Approximate values from a learned model for known or invented materials

We ran ML-HSE06 on Cs2Te3 (space group Cmc21) and found that its estimated band gap is 1.1 eV.